Surrogate-model predictions

Q: What does ML-estimated HSE06 give for the C_i–Ta_B center in c-boron nitride?
A: The binding energy Eb ((Ta_B–C_i)[0] formed from Ta_B[0] + C_i[0], positive = bound) is 3.8 eV.

Q: What does surrogate HSE06 give for the Cu_Mg–C_Mg center in magnesium oxide (remark: shallow levels aren't counted)?
A: The (2-/3-) charge transition level above the VBM is 5.8 eV.

Task: estimate the ML-HSE06 result for interstitial N diffusion in aluminum arsenide (-3 charge state).
Answer: migration barrier 1.59 eV

Q: What does ML-HSE06 give for the Fe_i–Zn_Ga center in β-gallium oxide (space group C2/m, no. 12) (remark: shallow levels aren't counted)?
A: The (2+/+) charge transition level above the VBM is 0.34 eV.

Task: estimate the estimated HSE06 result for the Ni_i–Si_Al center in aluminum nitride.
Answer: binding energy Eb ((Si_Al–Ni_i)[3+] formed from Si_Al[+] + Ni_i[2+], positive = bound) -1.37 eV

Q: What does ML-estimated HSE06 give for the Si_Sn–Al_Sn center in cassiterite (tin dioxide) (remark: shallow levels aren't counted)?
A: The (+/0) charge transition level above the VBM is 0.58 eV.

Q: What does ML-estimated HSE06 give for the Mn_i–W_Sc center in cubic scandium oxide?
A: The binding energy Eb ((W_Sc–Mn_i)[5+] formed from W_Sc[3+] + Mn_i[2+], positive = bound) is -1.2 eV.

Task: estimate the ML-HSE06 result for C on O's site next to N on O's site in cubic Y2O3 (space group Ia-3).
Answer: binding energy Eb ((C_O–N_O)[0] formed from C_O[+] + N_O[-], positive = bound) 1.82 eV

Task: estimate the estimated HSE06 result for the Mg_Ge–Ga_Ge center in rutile germanium dioxide (space group P42/mnm, no. 136) (remark: shallow levels aren't counted).
Answer: (-/2-) charge transition level below the CBM 2.44 eV

Q: What does surrogate r²SCAN give for interstitial Sb diffusion in fluorite-type calcium fluoride (+1 charge state)?
A: The migration barrier is 1.18 eV.

Task: estimate the ML-predicted HSE06 result for the v_In–Nb_In center in cubic indium oxide.
Answer: binding energy Eb (Fermi level at the host's own trapped hole's level, positive = bound) -0.17 eV

Task: estimate the estimated HSE06 result for interstitial Ta diffusion in 4H-silicon carbide (+2 charge state).
Answer: migration barrier 2.33 eV

Q: What does ML-predicted HSE06 give for the F_i–Sc_Al center in θ-alumina (remark: shallow levels aren't counted)?
A: The (+/0) charge transition level above the VBM is 0.53 eV.

Task: estimate the estimated HSE06 result for the Be_i–C_Si center in zinc blende GeSi (space group F-43m, no. 216) (modeled as an ordered alloy) (remark: shallow levels aren't counted).
Answer: (+/0) charge transition level above the VBM 0.2 eV

Q: What does ML-estimated HSE06 give for the v_Ga–N_As center in CuAu-I ordered As2GaIn (modeled as an ordered alloy)?
A: The binding energy Eb (p-type limit, EF = Ev, positive = bound) is 0.33 eV.

Q: What does surrogate HSE06 give for Sn on Ga's site next to interstitial Be in InGaZnO4 (space group P2/m) (an ordered alloy)?
A: The binding energy Eb (neutral defects, positive = bound) is -0.47 eV.

Q: What does ML-estimated r²SCAN give for Lu migration by the vacancy mechanism in TiC (space group Fm-3m) (rock-salt, on C's site, paired with a vacancy of C)?
A: The migration barrier is 5.18 eV.

Task: estimate the surrogate HSE06 result for Ni on La's site next to a vacancy of O in hexagonal La2O3 (space group P-3m1).
Answer: binding energy Eb ((Ni_La–v_O)[+] formed from Ni_La[-] + v_O[2+], positive = bound) 0.89 eV

Task: estimate the ML-estimated HSE06 result for interstitial Cu next to interstitial F in monoclinic HfO2 (space group P21/c).
Answer: binding energy Eb (neutral defects, positive = bound) 4.36 eV

Task: estimate the ML-predicted HSE06 result for the N_i–Sc_Zr center in monoclinic zirconia (space group P21/c, no. 14).
Answer: binding energy Eb ((Sc_Zr–N_i)[+] formed from Sc_Zr[-] + N_i[2+], positive = bound) 0.79 eV

Task: estimate the ML-estimated HSE06 result for Re on Zr's site next to Ti on Zr's site in HfZrO4 (space group Pc) (an ordered alloy) (remark: shallow levels aren't counted).
Answer: (-/2-) charge transition level above the VBM 4.69 eV

Q: What does surrogate HSE06 give for Li on Ga's site next to Si on As's site in zinc-blende GaAs (space group F-43m) (remark: shallow levels aren't counted)?
A: The (-/2-) charge transition level above the VBM is 0.73 eV.

Task: estimate the ML-predicted r²SCAN result for diffusion of the Pd_Si-v_Si complex in orthorhombic nickel monosilicide.
Answer: migration barrier 1.75 eV

Q: What does surrogate HSE06 give for the Ge_W–B_W center in 2H-tungsten disulfide (space group P63/mmc, no. 194) (remark: shallow levels aren't counted)?
A: The (2-/3-) charge transition level above the VBM is 1.08 eV.